These calculated values have been blurred a little, so none is exact.

The approximate HSE06 number for the energy barrier for three-dimensional migration of Zr migration by the interstitial mechanism in GaAs (F-43m, zinc-blende, charge +1, unpaired electrons: 3) (remark: If the spin changes on the way, to 1 unpaired electrons, the barrier in r2SCAN could be as low as 1.26 eV) is about 2.34 eV.
The short answer is that the approximate HSE06 + spin-orbit coupling conduction band offset ΔEc (positive if lower in In0.3125Ga0.6875As) for the InxGa1−xAs (x = 0.3125)/InxAl1−xP (x = 0.875) heterojunction, strained to In0.3125Ga0.6875As (001) is about 0.36 eV.
The approximate PBE0 value of the binding energy for V(Hf)^{-4} + H(i)^{+1} -> (V(Hf)-H(i))^{-3} (positive if bound) for a defect pair of a Hf vacancy and a H interstitial (V(Hf)–H(i)) in m-hafnium oxide (remark: v_Hf(-4) may not be converged) is 3.1 eV.
In this work, the energy of segregation to the interface from within GaN for In_Al or In_Ga at the Al0.25Ga0.75N/GaN(0001) interface (2.85×10¹⁴ per cm²) at the approximate HSE06 level is about -0.06 eV.
Entry for a defect pair of Mg at a substitutional site and Sn at a substitutional site (Mg(C)–Sn(C)) in cubic diamond (carbon): approximate HSE06 binding energy for neutral pair from neutral constituents (positive if bound) = about 5.5 eV.
Here the φBp for the Nb4N5/ZnS(110) contact (remark: this method failed its lab check) is given by approximate r2SCAN with HSE06 band edges as 2.01 eV.
When a substitutional selenium dopant at the a-Ti0.50(Si,Ge)0.50-on-Si0.5Ge0.5 contact (wide sample 3, atomic layer 2, Si site 1, neighbouring atoms: 1 Ge and 3 Si) is treated with approximate r2SCAN (VASP, relaxed), the energy of segregation from the bulk is about -1.74 eV.
Applied to migration of the Zr interstitial in wurtzite zinc oxide (P63mc, no. 186, 4+ charge state) (remark: In r2SCAN another form that isn't compact lies up to 0.4 eV below the one that the barrier counts from), approximate r2SCAN gives the three-dimensional diffusion barrier (upper limit) as about 1.5 eV.
Evaluating the energy of segregation from the bulk for the B-on-Ge defect in atomic layer 3 (site 2, next to 4 Ge atoms) of the Ge/amorphous Ti0.50Ge0.50 junction, sample 1 with approximate HSE06 (Ansatz, unrelaxed, k points: 2) gives about -0.38 eV.
The approximate HSE06 value of the energy barrier for three-dimensional migration for migration of the He interstitial in zinc blende boron nitride (F-43m, no. 216, neutral charge state) is about 2.70 eV.
Estimated electron injection barrier shift for the arsenic dopant replacing silicon at site 1 of atomic plane 4 (coordinated by 4 Si) at the interface between silicon and amorphous Ti0.50Si0.50, wide sample 2 (approximate r2SCAN (VASP, relaxed)): about -0.19 eV.
If approximate r2SCAN is used for migration of the N interstitial in garnet YAG (Ia-3d, no. 230, 1- charge state), the resulting ΔEm ([1 1 -1] direction) is about 0.88 eV.
Approximate PBE0 puts the trap level Et − Ev (+1/−1) for a defect pair of O-site F and Al-site La (F(O)–La(Al)) in alpha-alumina (R-3c, no. 167) at 7.54 eV.
Entry for a defect pair of Al-site Ga and Al-site Si (Ga(Al)–Si(Al)) in theta-alumina: approximate HSE06 binding energy for n-type limit, EF = Ec (positive if bound) = about 1.07 eV.
For the energy of segregation from the bulk of As-doped a-Y0.33Si0.67/Si contact sample 3 (dopant on Si site 3, layer 1, coordination: 1 Y + 4 Si), approximate HSE06 + spin-orbit coupling yields -1.21 eV.
